Surrogate-model predictions

BiScO3(010) covered by BaMoO3(110) by surrogate r2SCAN+rVV10 (remark: this method failed a lab check: work of separation) => work of separation W_sep 2.28 J/m2
HoN(100) covered by LiCl(100) by surrogate r2SCAN+rVV10 => work of separation W_sep 0.88 J/m2
polar orthorhombic hafnia-type HfO2(100)–Fe(110) interface by surrogate r2SCAN+rVV10 (remark: this method failed a lab check: a work of adhesion's change between two substrates) => work of separation W_sep 1.76 J/m2
Fm-3m Pd(100) on Pm-3m TmAu(110) by surrogate r2SCAN+rVV10 => work of separation W_sep 3.91 J/m2
TiC(100) covered by Ti4O5(100) by surrogate r2SCAN+rVV10 => work of separation W_sep 2.91 J/m2
CaF2(111) covered by Dy2O2Te(101) by surrogate r2SCAN+rVV10 => work of separation W_sep 0.71 J/m2
TbHg(100) covered by Zr(0001) by surrogate r2SCAN+rVV10 => work of separation W_sep 2.92 J/m2
brookite-type TiO2(001)–Cu3Au(111) interface by surrogate r2SCAN+rVV10 (remark: this method failed a lab check: a work of adhesion's change between two substrates) => work of separation W_sep 1.03 J/m2
Mg2NF(001) covered by HoHg(100) by surrogate r2SCAN+rVV10 (remark: this method failed a lab check: work of separation) => work of separation W_sep 1.48 J/m2
TaNi2(110) covered by fcc Co(111) by surrogate r2SCAN+rVV10 => work of separation W_sep 4.58 J/m2
BeS(100) covered by triclinic HfZrO4(101) [baddeleyite (-101)] by surrogate r2SCAN+rVV10 => work of separation W_sep 1.84 J/m2
F-43m AlP(110) on P3121 Se(10-10) by surrogate r2SCAN+rVV10 => work of separation W_sep 0.58 J/m2
Pnma Pt3Ge2(001) on Fm-3m Cs2PbCl6(111) by surrogate r2SCAN+rVV10 (remark: this method failed a lab check: work of separation) => work of separation W_sep 0.69 J/m2
Ca2PI(10-14) covered by Zr5Al3C(10-11) by surrogate r2SCAN+rVV10 (remark: this method failed a lab check: work of separation) => work of separation W_sep 1.33 J/m2
CaF2(110)–Ir(001) interface by surrogate r2SCAN+rVV10 (remark: this method failed a lab check: a work of adhesion's change between two substrates) => work of separation W_sep 0.65 J/m2
PdSi(111)–Ag(111) interface by surrogate r2SCAN+rVV10 (remark: this method has passed no lab check, and failed one on pairs that react) => work of separation W_sep 2.06 J/m2
R-3m HgIn(01-12) on Pm-3m ErMg(110) by surrogate r2SCAN+rVV10 => work of separation W_sep 2.15 J/m2
SrZrN2(10-14) covered by Co2MnSi(110) by surrogate r2SCAN+rVV10 (remark: this method failed a lab check: work of separation) => work of separation W_sep 1.44 J/m2
BaCO3(001) covered by Ti2AlC(0001) by surrogate r2SCAN+rVV10 (remark: this method failed a lab check: work of separation) => work of separation W_sep 1.04 J/m2
F-43m BAs(100) on Cmcm CaSO4(010) by surrogate r2SCAN+rVV10 => work of separation W_sep 0.35 J/m2
Ga4GeO8(001) covered by ZrTe5(010) by surrogate r2SCAN+rVV10 (remark: this method failed a lab check: work of separation) => work of separation W_sep 0.26 J/m2
α-silicon nitride-type Si3N4(0001)–RuAl(110) interface by surrogate r2SCAN+rVV10 (remark: this method failed its lab check) => work of separation W_sep 2.21 J/m2
R-3m Bi(0001) on P63mc CdBr2(0001) [4H polytype] by surrogate r2SCAN+rVV10 (remark: this method failed a lab check: work of separation) => work of separation W_sep 0.23 J/m2
La2O2Te(101) covered by tetragonal MoO2(100) by surrogate r2SCAN+rVV10 (remark: this method failed a lab check: work of separation) => work of separation W_sep 0.95 J/m2
Fm-3m Pd(111) on Pm-3m FeCo(110) by surrogate r2SCAN+rVV10 => work of separation W_sep 4.12 J/m2
P63/mmc Ti3Al(10-10) on Fm-3m LaTe(100) by surrogate r2SCAN+rVV10 => work of separation W_sep 2.15 J/m2
TaN-terminated tungsten carbide-type TaN(10−11)–Mo(110) interface by surrogate r2SCAN+rVV10 (remark: this method has passed no lab check, and failed one on pairs that react) => work of separation W_sep 4.37 J/m2
InTe(111) covered by Zr5Te4(100) by surrogate r2SCAN+rVV10 => work of separation W_sep 0.77 J/m2
Pm-3m ThRh3(100) on Pm-3m ScAl3(100) by surrogate r2SCAN+rVV10 => work of separation W_sep 6.63 J/m2
Ti3O(10-10) covered by TiB2(0001) by surrogate r2SCAN+rVV10 => work of separation W_sep 5.12 J/m2
TmMg(110) covered by NiSi(111) by surrogate r2SCAN+rVV10 => work of separation W_sep 3.37 J/m2
Pcca BiGaO3(100) on R-3c Ga2O3(01-12) by surrogate r2SCAN+rVV10 => work of separation W_sep 1.66 J/m2